Estimated by a model fitted to DFT

compound & space group & case & method & binding energy (positive if they attract) (between neutral defects) [eV] \\
\hline
rutile stannic oxide & P4_2/mnm & complex formed by Hf replacing Sn and P replacing O & ML-predicted DFT-HSE06 & -0.09 \\